Approximate values: calculated results with some random noise added.

We consider substitutional Ga on Si site 1 of plane 4, with 4 Si nearest neighbors, in sample 14 of an amorphous Ti0.50Si0.50 contact to Si, for which the approximate r2SCAN (VASP, unrelaxed) segregation energy E_seg from the bulk is about -0.45 eV.
Going by approximate r2SCAN (Ansatz, on VASP's structure, k points: 4), the segregation energy E_seg from the bulk for As_Si at the a-Ti0.50Si0.50/Si contact (sample 11, plane 1, site 3, neighbours: 6 Ti, 2 Si) should be -0.7 eV.
For a system consisting of substitutional Sb on Ge site 4 in atomic layer 3, with 4 Si as nearest neighbours, at an amorphous Ni0.50(Si,Ge)0.50 contact to Si0.5Ge0.5 (sample 2), the approximate r2SCAN (VASP, relaxed) segregation energy E_seg from the bulk is -0.7 eV.
The segregation energy E_seg from the bulk that approximate HSE06 + SOC assigns to substitutional B on Si site 1 of plane 3, with 4 Si nearest neighbors, in sample 4 of an amorphous Ni0.50Si0.50 contact to Si is -0.3 eV.
The table lists the approximate r2SCAN (VASP, relaxed) segregation energy E_seg from the bulk for As_Ge in the film at the a-Ti0.50(Si,Ge)0.50/Si0.5Ge0.5 interface (wide sample 6, site 24, coordinated by 7 Ti) as about -1.45 eV.
The segregation energy E_seg from the bulk that approximate HSE06 + SOC assigns to B in a void of the film (site 3, with 1 Ti, 2 Ge and 1 Si as neighbours) at a contact of amorphous Ti0.50(Si,Ge)0.50 on Si0.5Ge0.5, sample 4 is -0.8 eV.
Result for Al for Si in plane 4 (site 1, with 4 Si as neighbours) at a contact of amorphous Ti0.50Si0.50 on Si, sample 11, approximate r2SCAN (VASP, relaxed, force limit: 0.01) level, segregation energy E_seg from the bulk: -0.78 eV.
For substitutional P on Si site 1 of plane 3, with 4 Si nearest neighbors, in sample 14 of an amorphous Ti0.50Si0.50 contact to Si, the segregation energy E_seg from the bulk at the approximate HSE06 (VASP, unrelaxed, k points: 2) level of theory is about -0.17 eV.
According to approximate r2SCAN (VASP, relaxed), the segregation energy E_seg from the bulk for Se for Si in plane 2 (site 3, with 4 Si as neighbours) at a contact of amorphous Ti0.33Si0.67 on Si, sample 1 equals -1.81 eV.
The approximate HSE06 (VASP, unrelaxed) functional places the segregation energy E_seg from the bulk for P for Si in the film (site 19, with 7 Ti and 2 Si as neighbours) at a contact of amorphous Ti0.50Si0.50 on Si, wide sample 5 at about -0.62 eV.
